Estimates, from a fitted model

Table. ML-estimated elastic constant C33 [GPa].
I4S: 23.3
NiCS3 (R-3c): 70
Lu2Ni: 103
erbium orthoniobate: 301
VFeSiO6: 189
Tm$_3$PdNiSe$_3$F$_9$: 128
K2SrGeO4: 92
KNiI3: 33.5